orthorhombic Eu2 Mo1 S12 Ta4 W1 (No. 38), at 300 K by ML-r2SCAN+rVV10 => isotopically pure lattice thermal conductivity 8.9 W m-1 K-1
Mg2CdZn2Te5 (I-4m2), at 300 K by ML-r2SCAN+rVV10 => isotopically pure lattice thermal conductivity 5.8 W m-1 K-1
rhombohedral PdBr₂ (palladium(II) bromide) (No. 148) by ML-r2SCAN+rVV10 => isotope-pure κ_ph at T = 300 K, averaged over directions (BTE, r2SCAN) 1.00 W m-1 K-1
monoclinic Bi1 Co1 O5 Zn1 (No. 14) by ML-r²SCAN => isotope-pure κ_ph at T = 300 K, averaged over directions (BTE, r2SCAN) 5.3 W m-1 K-1
monoclinic As4 In5 P1 (No. 8), at 300 K by ML-r²SCAN => isotopically pure lattice thermal conductivity 24.2 W m-1 K-1
orthorhombic Ba3 Ga2 N4 (No. 52), at 300 K by ML-r²SCAN => isotopically pure lattice thermal conductivity 1.88 W m-1 K-1
triclinic Al4 O11 Y4 (No. 1), at 300 K by ML-r2SCAN+rVV10 => isotopically pure lattice thermal conductivity 9.1 W m-1 K-1
trigonal Ca3 Co1 Nb2 O9 (No. 164), at 300 K by ML-r2SCAN+U => isotopically pure lattice thermal conductivity 2.98 W m-1 K-1
cubic Ag2 Sr1 Te2 (No. 198) by ML-r²SCAN => isotope-pure κ_ph at T = 300 K, averaged over directions (BTE, r2SCAN) 0.34 W m-1 K-1
hexagonal Bi6 Cr3 Mn4 Ni2 O28 (No. 194), at 300 K by ML-r2SCAN+U => isotopically pure lattice thermal conductivity 3.3 W m-1 K-1
monoclinic Co1 Fe1 O5 Sr3 (No. 8), at 300 K by ML-r2SCAN+U => isotopically pure lattice thermal conductivity 4.2 W m-1 K-1
KClF4 (I4/mcm), at 300 K by ML-r²SCAN => isotopically pure lattice thermal conductivity 1.39 W m-1 K-1
MgZn4Se4O (Imm2) by ML-r²SCAN => isotope-pure κ_ph at T = 300 K, averaged over directions (BTE, r2SCAN) 10.0 W m-1 K-1
orthorhombic Ba3 Cd1 O4 (No. 65), at 300 K by ML-r²SCAN => isotopically pure lattice thermal conductivity 1.48 W m-1 K-1
trigonal La3 O7 P1 (No. 152), temperature: 300 by ML-r²SCAN => isotope-pure κ_ph at T = 300 K, averaged over directions (BTE, r2SCAN) 1.86 W m-1 K-1
orthorhombic La1 O12 Sb1 Sc2 W2 (No. 36), at 300 K by ML-r²SCAN => isotopically pure lattice thermal conductivity 2.02 W m-1 K-1
AlZrO4 (Pnma), at 300 K by ML-r2SCAN+U => isotopically pure lattice thermal conductivity 8.6 W m-1 K-1
BaSr13Ga2O17 (C2/c) by ML-r²SCAN => isotope-pure κ_ph at T = 300 K, averaged over directions (BTE, r2SCAN) 2.37 W m-1 K-1
triclinic Ag1 Ba1 C1 Sb2 Se3 (No. 2) by ML-r2SCAN+rVV10 => isotope-pure κ_ph at T = 300 K, averaged over directions (BTE, r2SCAN) 0.57 W m-1 K-1
MgSnAsP (Cc), at 300 K by ML-r²SCAN => isotopically pure lattice thermal conductivity 14.1 W m-1 K-1
tetragonal Ge1 Mo1 O6 Sc1 (No. 102), at 300 K by ML-r2SCAN+U => isotopically pure lattice thermal conductivity 12.1 W m-1 K-1
Cu3HfTe3H (R3m), temperature: 300 by ML-r2SCAN+rVV10 => isotope-pure κ_ph at T = 300 K, averaged over directions (BTE, r2SCAN) 2.78 W m-1 K-1
MgCdZn2S4 (I-4) by ML-r2SCAN+rVV10 => isotope-pure κ_ph at T = 300 K, averaged over directions (BTE, r2SCAN) 10.2 W m-1 K-1
trigonal Ca1 O6 Te1 Ti1 (No. 149), temperature: 300 by ML-r²SCAN => isotope-pure κ_ph at T = 300 K, averaged over directions (BTE, r2SCAN) 7.2 W m-1 K-1
trigonal S1 Se3 Si2 (No. 156), temperature: 300 by ML-r2SCAN+rVV10 => isotope-pure κ_ph at T = 300 K, averaged over directions (BTE, r2SCAN) 12.7 W m-1 K-1
monoclinic RhI₃ (rhodium(III) iodide) (No. 12), at 300 K by ML-r2SCAN+rVV10 => isotopically pure lattice thermal conductivity 3.5 W m-1 K-1
CsLaSe2 (R-3m) by ML-r²SCAN => isotope-pure κ_ph at T = 300 K, averaged over directions (BTE, r2SCAN) 2.38 W m-1 K-1
tetragonal Be3 Ga8 S16 Zn1 (No. 82), temperature: 300 by ML-r²SCAN => isotope-pure κ_ph at T = 300 K, averaged over directions (BTE, r2SCAN) 12.7 W m-1 K-1
rhombohedral Hg1 Se2 Zn1 (No. 160), at 300 K by ML-r2SCAN+rVV10 => isotopically pure lattice thermal conductivity 1.19 W m-1 K-1
monoclinic LaTaO₄ (lanthanum tantalate) (No. 13), at 300 K by ML-r²SCAN => isotopically pure lattice thermal conductivity 6.4 W m-1 K-1
orthorhombic Ag3 K1 Te5 Y2 (No. 63), temperature: 300 by ML-r²SCAN => isotope-pure κ_ph at T = 300 K, averaged over directions (BTE, r2SCAN) 0.59 W m-1 K-1
monoclinic Mg21 S8 Se16 Zn3 (No. 5) by ML-r2SCAN+rVV10 => isotope-pure κ_ph at T = 300 K, averaged over directions (BTE, r2SCAN) 9.3 W m-1 K-1